tetragonal lithium cyanamide (Li2CN2) (#139), copper in an interstitial position (Cu_i) by ML-r2SCAN with HSE06 band edges (remark: further charges may be stable) → (+1/0) defect level above the top of the valence band 2.81 eV
trigonal RbMgSbCl6 (#149) by ML-r2SCAN+U+rVV10 → estimated energy gap 3.77 eV
tetragonal antimony trioxide (Sb2O3) (#114), migration of the oxygen vacancy, ion charge: -2, path: the easiest by ML-HSE06 on a learned potential's paths → diffusion barrier 0.52 eV
tetragonal Rh5Zn4Si (#123) by ML-DFT-r2SCAN → formation enthalpy -0.60 eV/atom
orthorhombic MnTe6O13 (#74) by ML-r2SCAN+U (remark: without LO-TO splitting) → highest-frequency Γ mode without LO–TO splitting 807 cm^-1
Sm(NO3)3·6H2O (P-1) by ML-r2SCAN+rVV10 → electron effective mass 17.1 m0
Pbca HfO2(010) on P4/nmm LiOH(001) by ML-r2SCAN+rVV10 with HSE06 band edges → VBO (HfO2 − LiOH) 1.00 eV
La0.5Bi0.5InO3/Ba0.5Pb0.5TiO3 interface, (001) orientation, at the in-plane lattice constant of BiSc0.75Lu0.25O3 by an ML model of a dielectric-dependent hybrid+SOC (remark: this method failed a lab check) → CBO (Ba0.5Pb0.5TiO3 − La0.5Bi0.5InO3) -1.39 eV
BaMg5Al2 (Immm), (010) surface by ML-DFT-r2SCAN → work function 3.27 eV
In0.4375Ga0.5625As0.25P0.75/In0.375Al0.625As interface, (001) orientation, at the in-plane lattice constant of GaAs0.625Sb0.375 by ML-HSE06+SOC (remark: this method failed a lab check) → CBO (In0.375Al0.625As − In0.4375Ga0.5625As0.25P0.75) 0.30 eV
amorphous Al77Si23 oxynitride with 20% N by ML-r2SCAN+rVV10 (remark: a learned potential made the glass) → density 3.02 g/cm³
melt-quenched amorphous Zr-Te-Se (18 at.% Te and 5 at.% Se, balance Zr) by ML-r2SCAN with HSE06's shift (remark: a learned potential made the glass; this method failed a lab check) → estimated Tauc gap 2.60 eV
ZrPt on top of amorphous SiO2 by ML-DFT-r2SCAN (remark: a learned potential made the glass; this method failed a lab check) → effective work function 3.73 eV
orthorhombic Ag3NbSe2S2 (#35), phosphorus-on-sulfur substitution (PS), in the growth limit that most favours this defect by ML-r2SCAN+rVV10 with HSE06 band edges (remark: further charges may be stable) → formation energy (EF = Eg/2) 1.71 eV
trigonal Pd3MgN (#156) by ML-r2SCAN+rVV10 → modulus of rigidity 46.3 GPa
rhombohedral Hf12N13 (#148) by ML-DFT-r2SCAN → unscreened plasma frequency ωp from the r²SCAN functional 5.12 eV